Estimated by a model fitted to DFT

crystal, method, remark, result
Pm-3m ZrRu(111) grown on Pm-3m KZnF3(110), ML-estimated r²SCAN+rVV10, this method failed a lab check: work of separation, work of separation (WoS) 1.9 J m-2
R32 Ni3S2(10-11) grown on P-3m1 ZrTe2(0001), ML-estimated r²SCAN+rVV10, -, work of separation (WoS) 0.5 J m-2
P-62m Pd2Si(10-10) on Cmcm VB(111), ML-estimated r²SCAN+rVV10, -, work of separation (WoS) 3.5 J m-2
Fd-3m LaPt2(110) grown on Pm-3m HoMg(100), ML-estimated r²SCAN+rVV10, -, work of separation (WoS) 3.2 J m-2
P-3m1 TiTe2(0001) grown on Im-3m Ta(110), ML-estimated r²SCAN+rVV10, -, work of separation (WoS) 2 J m-2
P6/mmm NbB2(10-11) on P-6m2 WC(10-11), ML-estimated r²SCAN+rVV10, -, work of separation (WoS) 3.6 J m-2
I41md NbAs(001) on Im-3m Ta(100), ML-estimated r²SCAN+rVV10, -, work of separation (WoS) 4.6 J m-2
Pm-3m TmMg(100) grown on C2/m Y2Si2O7(110), ML-estimated r²SCAN+rVV10, this method failed a lab check: work of separation, work of separation (WoS) 1.6 J m-2
P63mc MoN(10-10) on P4/nmm NdOBr(001), ML-estimated r²SCAN+rVV10, this method failed a lab check: work of separation, work of separation (WoS) 0.5 J m-2
Pnma Ba3GeO(010) grown on I4_1/a CaWO4(001), ML-estimated r²SCAN+rVV10, -, work of separation (WoS) 0.9 J m-2
Fm-3m CoO(100) on Pbam PbZrO3(001), ML-estimated r²SCAN+rVV10, -, work of separation (WoS) 2.2 J m-2
CaTiO3(001) (orthorhombic perovskite structure) with a Hf(0001) overlayer, ML-estimated r²SCAN+rVV10, this method failed a lab check: a work of adhesion's change between two substrates, interfacial cleavage energy 2.5 J m-2